Surrogate-model predictions

ML-r2SCAN+rVV10 gives Pm-3m PrCd(100) on Pa-3 RuS2(100) (remark: this method failed a lab check: work of separation) a work of separation per unit area of 3.55 J/m².

ML-r2SCAN+rVV10 predicts that TiGa3(001) [I4/mmm] deposited on NaMgF3(101) [Pnma] (remark: this method failed a lab check: work of separation) has a work of separation per unit area of 1 J/m².

ML-r2SCAN+rVV10 predicts that CrSBr(001) [Pmmn] deposited on Si2N2O(110) [Cmc2_1] has a work of separation per unit area of 0.3 J/m².

ML-r2SCAN+rVV10 gives Pd(100) [Fm-3m] deposited on ZnAl2Se4(001) [I-4] (remark: this method failed a lab check: work of separation) a work of separation per unit area of 1.84 J/m².

ML-r2SCAN+rVV10 predicts that BaCu2O2(001) [I4_1/amd] deposited on Pb2ZrTiO6(100) [I4mm] [perovskite (110)] has a work of separation per unit area of 1.31 J/m².

ML-r2SCAN+rVV10 predicts that SrPd5(10-10) [P6/mmm] deposited on Os(0001) [P6_3/mmc] has a work of separation per unit area of 3.89 J/m².

ML-r2SCAN+rVV10 predicts that Pd(111) [Fm-3m] deposited on TiRu(111) [Pm-3m] has a work of separation per unit area of 4.8 J/m².

ML-r2SCAN+rVV10 predicts that Dy(0001) [P6_3/mmc] deposited on Ni2Ge(100) [Pnma] has a work of separation per unit area of 3.32 J/m².

ML-r2SCAN+rVV10 gives TaS3(10-1) [P2_1/m] deposited on Co2Si(100) [Pnma] a work of separation per unit area of 2.08 J/m².

ML-r2SCAN+rVV10 gives Ti(0001) deposited on VSi2(0001) (remark: this method has passed no lab check, and failed one on pairs that react) an interface separation energy of 4.67 J/m².

ML-r2SCAN+rVV10 gives TbHg(111) [Pm-3m] deposited on Nb5N6(0001) [P6_3/mcm] a work of separation per unit area of 3.42 J/m².

ML-r2SCAN+rVV10 gives Sr2NI(0001) [R-3m] deposited on Cs2O(0001) [R-3m] a work of separation per unit area of 0.26 J/m².